formula; space group; case; theory; remark; result
CdBeSi2As4; I-4; -; ML-DFT-HSE06; -; estimated band gap 1.77 eV
Nb2InB; Cmcm; (010) face; ML-DFT-r2SCAN; -; surface energy 1.22 J/m2
Ba2CoSn2O7; P-42_1m; -; ML-r2SCAN+U and HSE06; -; static dielectric constant 11.0
SiVS3; P2_1/c; neutral vacant sulfur site (Va(S)), S-rich limit; ML-r2SCAN+rVV10; -; formation energy 3.03 eV
amorphous Co70Mg20Hf10 oxide; -; -; ML-r2SCAN+rVV10; a learned potential made the glass; density 5.78 g/cm³
VCo5Ga4; P4/mmm; -; ML-DFT-r2SCAN; -; bulk modulus 179 GPa
C12H10O16Tb2; P-1; -; ML-r2SCAN and r2SCAN+rVV10; -; static dielectric constant 5.69
MnScAlS4; Imma; -; ML-r2SCAN+rVV10; -; shear modulus 36.9 GPa
Si0.43Al0.39Zr0.18O1.805 glass; -; -; ML-DFT-r2SCAN; a learned potential made the glass; static dielectric constant 7.6
Cu20NbO12(AsO4)7; P1; -; ML-r2SCAN+U; -; shear modulus 40.3 GPa
amorphous Zr59Ba41 oxide; -; -; ML-r2SCAN with HSE06's shift; "a learned potential made the glass; this method failed a lab check"; estimated Tauc gap 5.19 eV
Na2CeYTe4; P2/m; (210) face; ML-r2SCAN+rVV10; -; ionization energy 4.32 eV
Sn0.55Ga0.27Zn0.18O1.685 glass; -; -; ML-DFT-r2SCAN; a learned potential made the glass; static dielectric constant 13.9
ScLuOs; Pnma; (011) face; ML-DFT-r2SCAN; -; surface energy 1.44 J/m2
Hf4AlBi2; I4/mcm; -; ML-DFT-r2SCAN; -; bulk modulus 91 GPa
ZnInAlS4; I-4; -; ML-r2SCAN+rVV10; -; shear modulus 24.8 GPa
SiGe (Ge content 53.125%)–SiGe (Ge content 28.125%) heterointerface grown on Si0.71875Ge0.28125(001); -; -; ML-HSE06+SOC; this method failed a lab check; hole barrier from the first layer into the second 0.25 eV
PbSnS2; P21/c; (010) surface; ML-r2SCAN+rVV10; -; ionization energy 4.71 eV
YZn12 contact on zinc sulfide (110); -; -; ML-r2SCAN with HSE06 band edges; this method failed a lab check; electron barrier 1.21 eV
AgSc(SeO3)2; I41/amd; (101) surface, from the bulk band edges; ML-DFT-HSE06; -; ionization energy 6.62 eV
SiS2; P21/c; S on Si's site; ML-DFT-HSE06; further charges may be stable; transition level above valence band (+1/0) 1.22 eV
Cu2SnTe4; R-3m; -; ML-r2SCAN+rVV10; -; formation energy -0.08 eV/atom
B0.88Al0.12O1.5 glass; -; -; ML-r2SCAN with HSE06's shift; "a learned potential made the glass; this method failed a lab check"; estimated Tauc gap 7.73 eV
LaGa2AlS6; C2/c; aluminum vacancy diffusion, ion charge: 1, path: the easiest; ML-r2SCAN on a learned potential's paths; -; migration barrier 1.15 eV